{"formula": "Ca2PdGe", "sg": "P21/m, no. 11", "xc": "ML-DFT (r2SCAN)", "E_coh [eV/atom]": 3.8}
{"formula": "GaSBr", "sg": "Pca21, no. 29", "xc": "ML-r2SCAN+rVV10", "effective electron mass in the c direction [m_0]": 0.3}
{"formula": "HfCrAu6", "sg": "Pmm2, no. 25", "xc": "ML-DFT (r2SCAN)", "transport spin polarisation [%]": -8}
{"formula": "amorphous B18Fe48Ni34", "xc": "ML-DFT (r2SCAN)", "remark": "a learned potential made the glass", "mean coordination number (MCN)": 12}
{"formula": "SrLa5F17", "sg": "P21, no. 4", "xc": "ML-DFT (r2SCAN)", "B [GPa]": 80}
{"formula": "Co7As", "sg": "Fm-3m, no. 225", "xc": "ML-DFT (r2SCAN)", "interband part of Im ε(ω) at a photon energy of 1.5 eV": 32}
{"formula": "SrLa3Cu4", "sg": "P4/mmm", "xc": "ML-DFT (r2SCAN)", "remark": "probably metallic, and in good metals electrons carry most of the heat", "κ_min [W/(m·K)]": 0.47}
{"formula": "Ti3Al8In", "sg": "P3m1, no. 156", "xc": "ML-DFT (r2SCAN)", "minimum principal-axis bare plasma energy ħω_p,min [eV]": 2.3}